Crystal, Space group, System, Method, Remark, (0/−) charge transition level above the VBM [eV]
RbBi4Se7, C2/m, Mg-for-Rb substitution, ML-r²SCAN+rVV10 with HSE06 band edges, further charges may be stable, 0.96